Re(0001) on Sc-ended ScB2(11−21) (aluminium diboride structure)
functional: ML-r2SCAN+rVV10
remark: this method failed a lab check
ideal work of separation (W_sep): 3.0 J m⁻²